* cubic LiZn(110) on an orthorhombic AlGaN₂(100) [wurtzite (11-20)] substrate: ML-r2SCAN+rVV10 with HSE06 band edges (remark: this method failed a lab check) electron Schottky barrier 2.0 eV
* MgBe3Se4 (space group I213): ML-r2SCAN+rVV10 CBM effective mass 0.4 m0
* FeAs₃O₉(1 0 1̄) slab (space group #11), from the bulk band edges: ML-HSE06 E_vac − E_VBM 10.0 eV
* AgCrZn₂ (space group #62), neutral V_{Zn}, zinc chemical potential at its upper limit: ML-r²SCAN ΔEf 1.0 eV
* C22H30MgI4O12 (space group P-1): ML-r2SCAN+rVV10 predicted band-gap energy 2.6 eV
* K₂SiF₆ (space group #186): ML-r²SCAN G-modulus 15 GPa
* monolayer SnS2 on RuAl(110): ML-r2SCAN+rVV10 with HSE06 band edges (remark: this method failed a lab check) electron Schottky barrier 0.8 eV
* monolayer GaSe on TiN(110): ML-r2SCAN+rVV10 with HSE06 band edges (remark: this method failed a lab check) electron Schottky barrier 0.9 eV
* Si with an a-Zr₀.₇Ga₀.₃O₁.₈₅ overlayer: ML-r2SCAN with hybrid band edges (remark: a learned potential made the glass; this method failed a lab check) conduction band offset of Zr₀.₇Ga₀.₃O₁.₈₅ with respect to Si 1.1 eV
* amorphous As63Al20Zr17 oxide: ML-r2SCAN+rVV10 (remark: a learned potential made the glass) formation energy E_f -2.2 eV per atom
* MnHfS₃ (space group #161): ML-r²SCAN (remark: without LO-TO splitting) ω_max(Γ) 374 1/cm
* amorphous SiTiOxNy (Si:Ti = 93:7, O:N = 80:20): an ML model of a learned potential volumetric mass density 2.5 g/cm³
* P₄H₄BrF₇ (space group #11): ML-r2SCAN+rVV10 mh* 2.5 m0
* Ba₉Sr₃Al₂Ga₆O₂₄ (space group #15): ML-PBE0 ε(0) 17
* Zr₅V₁₈Fe₁₂Pd₅ (space group #200): ML-r²SCAN bare plasma frequency ωpl 1.8 eV
* BiAuS(1 0 0) slab (space group #198): an ML model of the study of adsorption in HSE06+D4 (starting from r2SCAN's structures) adsorption energy ΔE_O calculated with HSE06+D4 1.8 eV
* film of In on diamond(110): ML-r2SCAN with HSE06 band edges (remark: this method failed a lab check) electron Schottky barrier 4.1 eV
* CdGaPS (space group #160): ML-r²SCAN ε_elec from r2SCAN 7.4
* W₃Mg/a-ZrO₂ interface: ML-r²SCAN (remark: a learned potential made the glass; this method failed a lab check) effective work function 3.6 eV
* LiInTi₂O₆(2 1 0) slab (space group #61): ML-r2SCAN+rVV10 E_vac − E_VBM 7.1 eV
* crystalline Sr3ScN4 on amorphous ZrO2: ML-r²SCAN (remark: a learned potential made the glass) unrelaxed work of separation 3.1 J m-2
* In₄Ti₃O₁₂ (space group #6): ML-HSE06 predicted band-gap energy 3.9 eV
* LiPtH (space group P-6m2), Pt and Li on each other's sites, charge: 0: ML-r²SCAN site-exchange energy for two neighboring atoms 2.7 eV
* Tl₈NpS₆(145̄0) slab (space group #148): an ML model of the study of adsorption in HSE06+D4 (starting from r2SCAN+rVV10's structures) adsorption energy ΔE_S calculated with HSE06+D4 0.2 eV